# Machine-learning estimates for possibly hypothetical materials

At the ML-r2SCAN+rVV10 with HSE06 band edges level, the Ti2CCl2/1L-WS2 junction (remark: this method failed a lab check) shows a Schottky barrier height for electrons of 0.9 eV. According to ML-r2SCAN+rVV10 with HSE06 band edges, monolayer GaS on Ti(10-11) (remark: this method failed a lab check) has a Schottky barrier height for electrons of 1.7 eV. At the ML-r2SCAN+rVV10 with HSE06 band edges level, the TiS2/1L-WSi2N4 junction (remark: this method failed a lab check) shows a Schottky barrier height for electrons of 2.4 eV. At the ML-r2SCAN+rVV10 with HSE06 band edges level, the VS2/1L-phosphorene junction (remark: this method failed a lab check) shows a Schottky barrier height for electrons of 1.3 eV. At the ML-r2SCAN+rVV10 with HSE06 band edges level, monolayer arsenene on TaC(100) (remark: this method failed a lab check) shows a Schottky barrier height for electrons of 0.3 eV. At the ML-r2SCAN+rVV10 with HSE06 band edges level, monolayer GaTe on Y(10-10) (remark: this method failed a lab check) shows a Schottky barrier height for electrons of 1.2 eV. At the ML-r2SCAN+rVV10 with HSE06 band edges level, the WSi2(110)/1L-MoTe2 junction (remark: this method failed a lab check) shows a Schottky barrier height for electrons of 0.5 eV. At the ML-r2SCAN+rVV10 with HSE06 band edges level, the Sb(0001)/1L-SnS junction (remark: this method failed a lab check) shows a Schottky barrier height for electrons of 1.1 eV.